Properties predicted by machine learning for materials that may not exist (not calculations)

Formula & Space group & Theory & Remark & Result \\
\hline
Li$_4$In$_5$F$_{30}$ & P-1 & ML-r2SCAN+U+rVV10 & - & compression modulus 27.3 GPa \\
β-Ga$_{0.5}$Al$_{1.5}$O$_3$–β-Ga$_2$O$_3$ heterointerface, (010) orientation, at the in-plane lattice constant of β-Ga$_2$O$_3$ & - & an ML model of a dielectric-dependent hybrid with spin–orbit coupling & this method failed a lab check & conduction band offset (β-Ga$_2$O$_3$ relative to β-Al$_{1.5}$Ga$_{0.5}$O$_3$) -1.45 eV \\
amorphous Si$_{0.48}$Ba$_{0.46}$B$_{0.06}$O$_{1.51}$ & - & ML-DFT (r2SCAN) & a learned potential made the glass & static dielectric constant 10.1 \\
CaMg$_{30}$NiO$_{32}$ & P4/mmm & ML-r2SCAN+U & - & CBM effective mass 26.6 m0 \\
Na$_4$U$_3$WO$_{14}$ & Cmmm & ML-DFT (r2SCAN) & without LO-TO splitting & highest optical phonon frequency at Γ 897 cm^-1 \\
Ra7BaPd2Te2 & P21/m & ML-r2SCAN+rVV10 & - & shear modulus of elasticity 6.4 GPa \\
calcium selenide & Pnma & ML-DFT (r2SCAN) & - & ion-clamped dielectric constant (r²SCAN) 5.27 \\
Ti$_2$VPt$_9$ & I4/mmm & ML-PBEsol with spin–orbit coupling & - & room-temperature resistivity 27.9 μΩ cm \\